Estimated by a model fitted to DFT

Within ML-predicted r²SCAN+rVV10, a TiRe (100)/CuAlSe2 (110) stack (remark: this method failed a lab check: work of separation) is found to have a work of interfacial separation of 2.51 J m⁻².
Within ML-predicted r²SCAN+rVV10, a B6P (0001)/Ag2SeO4 (001) stack is found to have a work of interfacial separation of 4.11 J m⁻².
Within ML-predicted r²SCAN+rVV10, a LiZnP (110)/NaLuS2 (10-14) stack is found to have a work of interfacial separation of 0.8 J m⁻².
an InGaSb2 (112) [zincblende (110)]/MgF2 (100) stack was studied in ML-predicted r²SCAN+rVV10, where its work of interfacial separation equals 0.34 J m⁻².
a Ga (001)/LaRh2 (100) stack was studied in ML-predicted r²SCAN+rVV10, where its work of interfacial separation equals 3.21 J m⁻².
Within ML-predicted r²SCAN+rVV10, a Ti5Si4 (100)/ZrTe (11-20) stack is found to have a work of interfacial separation of 2.38 J m⁻².
CoAl (110) deposited on N-terminated Ti3AlN (111) was studied in ML-predicted r²SCAN+rVV10 (remark: this method has passed no lab check, and failed one on pairs that react), where its work of separation (WoS) equals 3.22 J m⁻².
Within ML-predicted r²SCAN+rVV10, a Bi2MgO6 (100)/ErAuSn (110) stack is found to have a work of interfacial separation of 4.13 J m⁻².
P-6m2 ZrTe(11-20) on P4/mbm YB4(110) was studied in ML-predicted r²SCAN+rVV10, where its work of interfacial separation equals 2.24 J m⁻².
a BaTe3 (101)/hexagonal Si3N4 (10-10) stack was studied in ML-predicted r²SCAN+rVV10, where its work of interfacial separation equals 1.14 J m⁻².
a Ta2N (10-10)/Co2Si (100) stack was studied in ML-predicted r²SCAN+rVV10, where its work of interfacial separation equals 5.35 J m⁻².
Within ML-predicted r²SCAN+rVV10, an YbIn (100)/K (111) stack is found to have a work of interfacial separation of 0.98 J m⁻².
Within ML-predicted r²SCAN+rVV10, a GdSb (100)/Ta3Al2C (100) stack is found to have a work of interfacial separation of 2.67 J m⁻².
a cubic TaN (100)/LiGa (100) stack was studied in ML-predicted r²SCAN+rVV10, where its work of interfacial separation equals 1.63 J m⁻².
Within ML-predicted r²SCAN+rVV10, P6/mmm SrPd5(0001) on R-3 La4Ti3O12(01-12) (remark: this method failed a lab check: work of separation) is found to have a work of interfacial separation of 1.41 J m⁻².
a TaC (100)/Ag2SiO3 (001) stack was studied in ML-predicted r²SCAN+rVV10 (remark: this method failed a lab check: work of separation), where its work of interfacial separation equals 1.82 J m⁻².
Within ML-predicted r²SCAN+rVV10, a NiB (111)/Sr3Ti2O7 (001) stack (remark: this method failed a lab check: work of separation) is found to have a work of interfacial separation of 0.82 J m⁻².
Hf (0001) deposited on YAlO3 (100) was studied in ML-predicted r²SCAN+rVV10 (remark: this method failed a lab check: a work of adhesion's change between two substrates), where its work of separation (WoS) equals 2.26 J m⁻².
a RbTmO2 (0001)/cubic CdS (110) stack was studied in ML-predicted r²SCAN+rVV10, where its work of interfacial separation equals 0.31 J m⁻².
Within ML-predicted r²SCAN+rVV10, a Co2FeAl (111)/Al (110) stack is found to have a work of interfacial separation of 4.41 J m⁻².
Within ML-predicted r²SCAN+rVV10, P4/mmm BaNb4O6(001) on I-4m2 KGa3(112) (remark: this method failed a lab check: work of separation) is found to have a work of interfacial separation of 1.13 J m⁻².
an As2Te3 (100)/MgBr2 (0001) stack was studied in ML-predicted r²SCAN+rVV10, where its work of interfacial separation equals 0.17 J m⁻².
Fm-3m Co2MnSi(111) on P63/mmc YSF(0001) was studied in ML-predicted r²SCAN+rVV10 (remark: this method failed a lab check: work of separation), where its work of interfacial separation equals 1.28 J m⁻².
Within ML-predicted r²SCAN+rVV10, a NdGa2 (10-11)/Ga (001) stack is found to have a work of interfacial separation of 1.86 J m⁻².
an YZn (111)/Li (110) stack was studied in ML-predicted r²SCAN+rVV10, where its work of interfacial separation equals 1.57 J m⁻².
a Ni2Si (100)/BaPd (010) stack was studied in ML-predicted r²SCAN+rVV10, where its work of interfacial separation equals 1.81 J m⁻².
P42/nmc ZrO2(001) on F-43m InP(100) was studied in ML-predicted r²SCAN+rVV10, where its work of interfacial separation equals 0.63 J m⁻².
P-3m1 CaO2H2(0001) on I41/amd TbVO4(100) was studied in ML-predicted r²SCAN+rVV10, where its work of interfacial separation equals 0.62 J m⁻².
Within ML-predicted r²SCAN+rVV10, a Ca4Bi2O (001)/BaSe (100) stack is found to have a work of interfacial separation of 0.96 J m⁻².
a Fe2B (101)/Ta2Si (211) stack was studied in ML-predicted r²SCAN+rVV10, where its work of interfacial separation equals 4.38 J m⁻².
an AgScSe2 (10-10)/triclinic HfZrO4 (101) [baddeleyite (-101)] stack was studied in ML-predicted r²SCAN+rVV10, where its work of interfacial separation equals 1.43 J m⁻².
a RuO2 (101)/LaSe (100) stack was studied in ML-predicted r²SCAN+rVV10, where its work of interfacial separation equals 2.77 J m⁻².